ML estimates for known or invented materials (not simulated directly):

| Crystal | Symmetry | Method | Average electron effective mass [m_e] |
|---|---|---|---|
| Mg3Mo2O8(CO3) | P-1 | ML-DFT (r2SCAN) | 12.4 |
| FeGa3O6 | P-1 | ML-r2SCAN+U | 13.3 |
| CaSn2Br3F3 | Cc | ML-r2SCAN+rVV10 | 0.76 |
| Ba2Lu2NpAlZn2O11 | C2/c | ML-DFT (r2SCAN) | 18.9 |